Neural-network predictions (not calculations):

With ML-r2SCAN+rVV10, we obtain for bilayer VGeTe3 (remark: this method failed a lab check) a work of separation of 0.299 J/m2. Calculations on tantalum-silicon-tellurium-selenium glass (27 at.% Ta, 26 at.% Si, 35 at.% Te and 12 at.% Se) with ML-r2SCAN+rVV10 (remark: a learned potential made the glass) yield an energy of formation ΔEf of -0.25 eV atom⁻¹. Calculations on a β-Al1.25Ga0.75O3/β-Al1.25In0.25Ga0.5O3 heterostructure on β-Al1.5In0.25Ga0.25O3(001) with an ML model of a dielectric-dependent hybrid with spin–orbit coupling (remark: this method failed a lab check) yield a valence-band offset (β-Al1.25Ga0.75O3 minus β-Al1.25In0.25Ga0.5O3) of -0.03 eV. Calculations on amorphous Te42As13Ge8Se37 with ML-r2SCAN+rVV10 (remark: a learned potential made the glass) yield an energy of formation ΔEf of 0.01 eV atom⁻¹. Calculations on the Sb2Se3 (100)/TiN (100) interface, coincidence cell 2 with ML-r2SCAN+rVV10 (remark: this method failed a lab check) yield a work of separation of 0.65 J/m2. With ML-r2SCAN, we obtain for H4RuC3O5 (I4/m) an εs of 4.58. Calculations on Th4Te4Se3SO28 (C2/m) with ML-r2SCAN yield an estimated VBM–CBM gap of 4.20 eV. Calculations on amorphous Si43Y32B13Al12 oxynitride with 82% N with ML-r2SCAN (remark: a learned potential made the glass) yield a static dielectric constant ε0 of 13.0. Calculations on Ca2Gd2Al2GeO10 (R3m) with ML-HSE06 yield an estimated VBM–CBM gap of 5.18 eV. With ML-r2SCAN+rVV10, we obtain for C14H10Cl2N4 (Pbam) a valence-band hole effective mass of 4.7 mₑ. Calculations on a neutral Br vacancy in Y4Si3H4Br4F10 (C2/m) (Br-rich) with ML-r2SCAN yield a formation energy of 4.03 eV. Calculations on Sn12.1In11.4Ge8.8Zn4.4O63.3 glass with ML-r2SCAN (remark: a learned potential made the glass) yield a static dielectric constant ε0 of 13.6. Calculations on La4Ir3Pd (Pmm2) with ML-r2SCAN yield a bulk modulus B0 of 87 GPa. With ML-r2SCAN+rVV10, we obtain for UTlCr2P2Se9 (P3m1) a valence-band hole effective mass of 4.6 mₑ. With ML-r2SCAN, we obtain for Sr5Ba4Al (P4/mmm) a formation enthalpy of -0.02 eV atom⁻¹. With ML-r2SCAN, we obtain for Ti4MnAl2Ga (P4/mmm) a shear modulus of 57 GPa. Calculations on amorphous Ga11Ge15Si11Se63 with ML-r2SCAN+D3 (remark: a learned potential made the glass) yield a per-atom formation energy of -0.35 eV atom⁻¹. Calculations on Nb19Si5(01-12) surface (P-3) with ML-r2SCAN yield a work function φ of 3.87 eV. With ML-r2SCAN+rVV10, we obtain for amorphous Bi78Ta22 oxide (remark: a learned potential made the glass) an energy of formation ΔEf of -1.82 eV atom⁻¹. Calculations on CaIn2SnO6 (R3) with ML-r2SCAN (remark: without LO-TO splitting) yield a highest optical phonon frequency at Γ of 623 cm-1. With ML-r2SCAN, we obtain for CaCu6 (Pnma) a bare plasma frequency ωpl of 5.31 eV. Calculations on O vacancy in Ba7Sn(BO3)6 (I-42m) with ML-HSE06 (remark: further charges may be stable) yield a charge-state transition level (-1/0) referenced to the VBM of 5.04 eV. Calculations on KH4C5ClO6 (P1) with ML-HSE06 yield an estimated VBM–CBM gap of 3.51 eV. Calculations on CsTlCdBr4 (P21/m) with ML-HSE06 yield a high-frequency dielectric constant of 3.35. Calculations on Nd2MnP2O(20-1) surface (C2/m) with ML-r2SCAN yield a surface energy σ of 0.94 J/m2. Calculations on AgCoF4(010) surface (C2/m) (from the bulk band edges) with ML-HSE06 yield an E_vac − E_VBM of 7.80 eV. Calculations on Er6RuNi2(111) surface (P4/n) with ML-r2SCAN yield a surface energy σ of 1.20 J/m2. Calculations on Ti2In10Hg3Te14Se6 (P1) (at 300 K) with ML-r2SCAN+rVV10 yield a lattice thermal conductivity without isotope scattering of 0.80 W/m-K. With ML-r2SCAN+rVV10, we obtain for a Cu (111)/Pd-terminated PdCoO2 (0001) stack (remark: this method failed a lab check) a work of separation of 4.15 J/m2. With ML-r2SCAN, we obtain for TaVSi2Mo2(0001) surface (R-3m) a r²SCAN ΔE_ads(Cl) of -2.22 eV. Calculations on Si2Te3 (C2) (temperature: 300) with ML-r2SCAN+rVV10 yield an isotropic average of the lattice thermal conductivity tensor at 300 K without isotopic disorder (phonon Boltzmann equation, r2SCAN meta-GGA) of 0.92 W/m-K. Calculations on a Se antisite on the Hg site (Se(Hg)) in HgBeSe2 (P42/m) (in the growth that favours it most) with ML-r2SCAN with HSE06 band edges (remark: further charges may be stable) yield a midgap formation energy of 1.03 eV.